According to ML-r²SCAN, a-La0.6Ti0.28Si0.12O1.7 (remark: a learned potential made the glass) has a formation energy per atom of -3.42 eV atom⁻¹.
At the ML-HSE level, a (2 1 1)-oriented cubic Ga8In4As3P9 surface (P-43m, cubic) (from the bulk band edges) shows a VBM depth below vacuum of 5.38 eV.
According to ML-HSE, BaCu2GeS4 (I-42m) has an electronic part of the relative permittivity (εel) of 5.86.
According to ML-r²SCAN, an isolated La impurity in fcc Al has an enthalpy of solution from the pure element of 0.45 eV.